# Surrogate-model predictions for possibly hypothetical materials

orthorhombic RbO(011)/cubic LiAlSi(110) heterointerface by ML-r2SCAN+rVV10 with HSE06 band edges -> valence band discontinuity ΔEv (positive if higher in RbO) -0.57 eV
monoclinic Cu₃BaSbO₅ (space group C2/m) by ML-DFT (r2SCAN) -> electron effective mass m* 0.63 mₑ
rhombohedral MnLa₂As₂O₈ (space group R3̄m) by ML-hybrid DFT (HSE06) (remark: without LO-TO splitting) -> highest optical phonon frequency at Γ 830 1/cm
InSi2Sb (space group R3m), (01-18) surface by ML-r2SCAN+rVV10 -> surface energy γ 0.82 J/m^2
tetragonal Al₂NaRbS₄ (space group I4̄2m), Mg_Na by ML-r2SCAN with HSE06 band edges (remark: further charges may be stable) -> donor level (0/+1) above Ev 3.99 eV
Al₂O₃–crystalline Mo₃ZrN₄ interface, with 7 interfacial O atoms per nm² by ML-DFT (r2SCAN) (remark: a learned potential made the glass) -> unrelaxed work of adhesion 3.12 J/m^2
rhombohedral Pt₄TiC₃ (space group R3̄m) by ML-DFT (r2SCAN) -> modulus of elasticity in shear 75 GPa
C12H23NO6 (space group P1) by ML-DFT (r2SCAN) -> electron effective mass m* 8.0 mₑ
amorphous As18Sb25Te57 by ML-r2SCAN+D3 (remark: a learned potential made the glass) -> formation energy per atom (ΔEf) 0.05 eV atom⁻¹
NiBi₂/Ge(001) interface by ML-r2SCAN with HSE06 band edges (remark: this method failed a lab check) -> electron barrier height 0.62 eV
rhombohedral InTlCl₃ (space group R3̄) by ML-r2SCAN+rVV10 -> formation energy from the elements -1.22 eV atom⁻¹
monoclinic Ag₄CdZnCl₈ (space group Cm) by ML-DFT (r2SCAN) -> bulk modulus K 29.0 GPa
tetragonal InGaP₂(001) [zincblende (100)]/tetragonal CuGaS₂(110) heterointerface by ML-r2SCAN+rVV10 with HSE06 band edges -> valence band discontinuity ΔEv (positive if higher in InGaP₂) 0.20 eV
monoclinic In₃MgSiP₅ (space group P2₁) by ML-DFT (r2SCAN) -> modulus of elasticity in shear 35.7 GPa
trigonal AlPO₄ (space group P3₁21), N_O, under the most favorable growth conditions for the defect by ML-r2SCAN with HSE06 band edges (remark: further charges may be stable) -> E_form (EF at midgap) 2.46 eV
(011̄1) trigonal ZnNb₃Mn₄Ta₂Zr₅ surface (space group P3̄m1) by ML-DFT (r2SCAN) -> work function 3.59 eV
MnNi2Pd (space group Pm-3m), Pd and Mn on each other's sites, charge: 0 by ML-DFT (r2SCAN) -> energy cost of swapping two nearby atoms 0.41 eV
hexagonal Hf₆Ta₂NbC₂Ga₇ (space group P6₃mc) by ML-r2SCAN, quasi-harmonic to first order -> average linear CTE at 300 K (r2SCAN) 7.6 ppm/°C
tetragonal DyCo₄O₅ (space group I4/m) by ML-hybrid DFT (HSE06) -> formation energy from the elements -1.74 eV atom⁻¹
monoclinic Co₂Be₇O₁₁ (space group P2₁) by ML-hybrid DFT (HSE06) -> predicted bandgap 2.65 eV
Fr5AgBi2 (space group R-3m) by ML-r2SCAN+rVV10 -> predicted bandgap 0.51 eV
tetragonal In₃TiSc₁₂ (space group P4/mmm) by ML-DFT (r2SCAN) -> bulk modulus K 64 GPa
Ti₂Cu₃/AlGaN₂(0001̄) interface by ML-r2SCAN with HSE06 band edges (remark: this method failed a lab check) -> electron barrier height 1.49 eV
YAM (Al₂Y₄O₉), Mg_Y, under the most favorable growth conditions for the defect by ML-r2SCAN with HSE06 band edges (remark: further charges may be stable) -> E_form (EF at midgap) 0.69 eV